Approximate values from a learned model.

Task: estimate the ML-r2SCAN result for MgAl2O4(010) surface in Pnma (from the bulk band edges).
Answer: ionization potential (IP) 7.33 eV